Approximate values: calculated results with some random noise added.

The approximate DFT-HSE06 number for the binding energy (positive if they attract) (between neutral defects) of the F(O)–La(Zr) center in baddeleyite (zirconia) is 4.97 eV.
In this work, the lowest energy found relative to the nearest pair (charge 0, 3.96 Å apart) for the Sr(Zr)–V(O) center in monoclinic zirconia (P2_1/c, #14) at the approximate DFT-r2SCAN level is about 1.29 eV.
Here the segregation energy per defect for a Σ3(112) grain boundary in Mo with its tight atom taken out, in a 2-fold cell is given by approximate DFT-r2SCAN as -0.44 eV.
For AlGaSb2(001) covered by TiRe (remark: this method failed its lab check), we find the approximate r2SCAN with HSE06 band edges hole barrier to be 0.0 eV.
Question: For substitutional B on Ge site 2 of plane 2, with 2 Ge and 2 Si nearest neighbors, in sample 1 of an amorphous Ti0.62(Si,Ge)0.38 contact to Si0.5Ge0.5, what is the segregation energy from the bulk in approximate r2SCAN (VASP, unrelaxed, k points: 2)? Answer: about -0.1 eV.
The approximate r2SCAN+rVV10 with HSE06 band edges hole barrier from the lower sheet into the upper for 1L-bismuth telluride/1L-bismuth tellurochloride (remark: this method failed a lab check: barrier for holes) is about -1.0 eV.
Using approximate DFT-r2SCAN, we find that the segregation energy (from the interior of AlN) for Sn_Al or Sn_Ga at the AlN/GaN(0001) interface (2.85 x 10^14 cm^-2) is -0.3 eV.
